# Predictions of a model fitted to DFT for known or invented materials (not calculations)

BO (boron monoxide) [P2_1/c, #14] by ML-r²SCAN => ε(0) 4.15
CdAu2GeSeS3 [P1, #1] by ML-r2SCAN and r2SCAN+rVV10 => ε(0) 9.5
Ca3MgTe4 [Cmmm, #65] by ML-r2SCAN and r2SCAN+rVV10 => ε(0) 14.2
Sb4TeSe4S [Pnma, #62] by ML-r2SCANh => ε(0) 82
Mg2MnHgSe4 [P-1] by ML-r2SCAN and r2SCAN+rVV10 => ε(0) 10.1
BaB4Se7 [Pmn2_1, #31] by ML-r²SCAN => ε(0) 10.5
HfCo2GePd2O9 [R-3m, #166] by ML-r²SCAN => ε(0) 15.6
CuZrTaS5 [Cmc2_1, #36] by ML-r2SCAN and r2SCAN+rVV10 => ε(0) 23.6
CaWO4 [P2/c] by ML-r2SCAN+U => ε(0) 13.3
SrAl5Cd3CuSe4S8 [Pmn21] by ML-r2SCAN and r2SCAN+rVV10 => ε(0) 8.8
K2BeH4 [P2/c] by ML-r²SCAN => ε(0) 6.22
Ba2Hf2Ge3O12 [P2_1/c, #14] by ML-r2SCANh => ε(0) 12.1
Sr2Ge [Pnma] by ML-r²SCAN => ε(0) 24.8
Si2Mo6RuS6O16 [I-4m2] by ML-r2SCANh => ε(0) 9.5
AgInZrS4 [Imma, #74] by ML-r2SCAN and r2SCAN+rVV10 => ε(0) 23.7
BeGaAsS [Pmn2_1, #31] by ML-r2SCAN+rVV10 => ε(0) 9.8
N [Fd-3m] by ML-r²SCAN => ε(0) 3.63
Ca2InGaSe5 [Cmc2_1, #36] by ML-r2SCAN+rVV10 and PBEsol+U => ε(0) 18.3
Ba2Ca2LaYNb2N8 [Imm2] by ML-r²SCAN => ε(0) 25.0
Nb7Al2Ag21Te28S3 [P-43m, #215] by ML-r2SCAN+rVV10 => ε(0) 7.6
Ca3AlV2RuO12 [Fm-3m, #225] by ML-r2SCAN and HSE06 => ε(0) 83
FeY2O4 [Pnma, #62] by ML-r²SCAN => ε(0) 16.1
BaZrO4 [I4_1/amd, #141] by ML-r2SCAN and HSE06 => ε(0) 11.2
FeSc3O6 [P3_121, #152] by ML-r2SCAN+U and HSE06 => ε(0) 18.6